Estimated by a model fitted to DFT

tetragonal CuPN₂(101)/cubic PbTe(100)
functional: estimated r²SCAN+rVV10
work of separation: 1.4 J/m²

tetragonal BiOCl(001)/cubic BeTe(110)
functional: estimated r²SCAN+rVV10
work of separation: 0.2 J/m²

cubic NbIr₃(111)/cubic DyH₂(111)
functional: estimated r²SCAN+rVV10
work of separation: 3.1 J/m²

monoclinic Pd₅B₂(201)/cubic InSb(100)
functional: estimated r²SCAN+rVV10
remark: this method failed a lab check: work of separation
work of separation: 1.8 J/m²

Pm-3m ScAl3(110) on P-6m2 TaN(11-20)
functional: estimated r²SCAN+rVV10
work of separation: 3.5 J/m²

I4/mcm Pt3Ge(211) on P6/mmm YbSi2(10-11)
functional: estimated r²SCAN+rVV10
work of separation: 3.2 J/m²

Im-3m K(100) on Fm-3m ZrO2(110)
functional: estimated r²SCAN+rVV10
remark: this method failed a lab check: work of separation
work of separation: 0.5 J/m²

Cmc21 MoP2(010) on P63/mmc Ti2GaC(10-10)
functional: estimated r²SCAN+rVV10
work of separation: 1.7 J/m²

hexagonal Ru(0001)/trigonal La₂O₂S(0001)
functional: estimated r²SCAN+rVV10
remark: this method failed a lab check: work of separation
work of separation: 1.4 J/m²

Rh(001) on Ti-terminated Ti₅Si₃(101̄1) (Mn5Si3 type)
functional: estimated r²SCAN+rVV10
remark: this method has passed no lab check, and failed one on pairs that react
work of separation: 5.9 J/m²

I41md NbAs(101) on Im-3m Na(110)
functional: estimated r²SCAN+rVV10
work of separation: 1.6 J/m²

cubic Cu₃Au(111)/cubic Nb(111)
functional: estimated r²SCAN+rVV10
work of separation: 3.3 J/m²

hexagonal Ru(0001)/orthorhombic Sr₂PdO₃(001)
functional: estimated r²SCAN+rVV10
remark: this method failed a lab check: work of separation
work of separation: 0.9 J/m²

cubic TmIn₃(111)/tetragonal CuAl₂(110)
functional: estimated r²SCAN+rVV10
work of separation: 1.9 J/m²

Pm-3m PrCd(110) on Cmcm Fe3Al2Si4(021)
functional: estimated r²SCAN+rVV10
work of separation: 2.6 J/m²

Sn(100) on Y₂Si₂O₇(111) (thortveitite type)
functional: estimated r²SCAN+rVV10
remark: this method failed a lab check: a work of adhesion's change between two substrates
work of separation: 0.5 J/m²